formula, space group, functional, mean electron effective mass [electron masses]
K2InH4F, Pnma, ML-r²SCAN+rVV10, 0.8
monoclinic C3H5F5O2S, P21/c, ML-r²SCAN+rVV10, 4